According to ML-r²SCAN+rVV10, amorphous Ag69Si31 oxide (remark: a learned potential made the glass) has a tensile modulus of 62 GPa.
At the ML-r²SCANh level, KNa3Nb4Zn4O16 (Amm2) shows a static dielectric constant ε$_{0}$ of 38.
According to ML-r2SCAN, tetragonal ordered Rb₀.₅Li₀.₅CuF₃ (P4/mmm, no. 123) has an estimated energy gap of 0.5 eV.
At the ML-r2SCAN level, Ag$_{3}$N$_{3}$O$_{11}$S$_{2}$Zr$_{2}$ (No. 14) shows an incompressibility of 59 GPa.
At the ML-r2SCAN level, 58HfO$_{2}$-42TeO$_{2}$ glass (mol%) (remark: a learned potential made the glass) shows a low-frequency dielectric constant of 17.
At the ML-r²SCAN+rVV10 with HSE06 band edges level, the GaAs(111)B (F-43m)/Y$_{2}$SiO$_{5}$(10-1) (C2/c) interface shows an E$_{v}$(GaAs) - E$_{v}$(Y$_{2}$SiO$_{5}$) of 3.9 eV.
At the ML-r2SCAN level, MnRhGa2 (Cmcm) shows a shear modulus of 50 GPa.
At the ML-r²SCAN+rVV10 with HSE06 band edges level, the LiCl(100) (Fm-3m)/Bi$_{2}$TeO$_{5}$(100) (Aem2) interface shows an E$_{v}$(LiCl) - E$_{v}$(Bi$_{2}$TeO$_{5}$) of -0.9 eV.
According to ML-r²SCAN with HSE06 band edges, C49-TiSi2 on AlN(0001) (remark: this method failed a lab check) has a φ$_{Bn}$ of 2.6 eV.
According to ML-DD-RSH-CAM, the point defect Ra$_{\mathrm{i}}$ in O$_{4}$Ra$_{3}$Sr (No. 65) (remark: further charges may be stable) has an E(+/0) - E$_{VBM}$ of 4.3 eV.
According to ML-r²SCAN with HSE06 band edges, Au on Ta's site in Na4Ta3NbO12 (R3) (remark: further charges may be stable) has an E(0/-) - E$_{VBM}$ of 1.8 eV.
According to ML-r2SCAN, La$_{3}$Ni$_{7}$Pr$_{2}$ScY$_{12}$ (No. 31) has an enthalpy of formation of -0.2 eV/atom.